# Values estimated by a neural network for known or invented materials

ML-r2SCAN run on Re2P contact to aluminum nitride (0001) finished: interfacial energy = 2.44 J m⁻²
ML-r2SCAN run on BaZnGe (#194), neutral V_Zn, zinc-rich environment finished: formation enthalpy = 1.21 eV
ML-r2SCAN+U run on CrCoBi4O10 (#55), temperature: 300 K finished: phonon thermal conductivity of the isotopically pure crystal = 1.67 W/mK
ML-HSE06 run on melt-quenched amorphous Ga-Al-Ge-Se-Sb (31 at.% Al, 14 at.% Ge, 13 at.% Se and 10 at.% Sb, balance Ga) (remark: a learned potential made the glass) finished: predicted E_gap (excl. tail states) = 2.00 eV
ML-HSE06 run on melt-quenched amorphous Te-Ge-Se (25 at.% Ge and 7 at.% Se, balance Te) (remark: a learned potential made the glass) finished: predicted E_gap (excl. tail states) = 1.31 eV
ML-r2SCAN, quasi-harmonic to first order run on Ti3Au2N2 (#227) finished: r2SCAN-calculated average linear thermal expansivity at T = 300 K = 10.1 ×10⁻⁶ K⁻¹
ML-r2SCAN+rVV10 run on tetragonal thorium oxyselenide (001)/trigonal GST(0001) interface (remark: this method failed a lab check) finished: work of separation = 0.30 J m⁻²
ML-r2SCAN run on Zr8NiAs2IrN2 (Cmc21) finished: ħω_p = 2.45 eV
ML-HSE06 run on Mg14AsVO16 (#123) finished: predicted bandgap energy = 1.29 eV
ML-r2SCAN with HSE06 band edges run on RaHf2O4 (#88), V_Hf (remark: further charges may be stable) finished: (0/-1) charge transition level above the VBM = 0.43 eV
ML-r2SCAN+rVV10 run on Sn15ReSe16 (#160) finished: modulus of rigidity (G) = 18.8 GPa
ML-RPBE run on LaCa4Cu (11-20) (#189) finished: ΔE_O (RPBE) = -3.04 eV
ML-r2SCAN and r2SCAN+rVV10 run on WOCl4 (#79) finished: static εr = 6.31
ML-r2SCAN+rVV10 run on Cs2KAu3Bi2 (#166) finished: hole effective mass = 0.49 m_0
ML-r2SCAN+rVV10 run on amorphous Ta58Hf30La12 oxide (remark: a learned potential made the glass) finished: energy of formation ΔEf = -3.33 eV/atom
ML-HSE06 run on CdY2O4 (001) (#62), from the bulk band edges finished: ionization energy = 6.92 eV